According to ML-r²SCAN+rVV10 with HSE06 band edges, ML WSi2N4 supported on tin(100) (remark: this method failed a lab check) has an electron barrier height of 1.08 eV.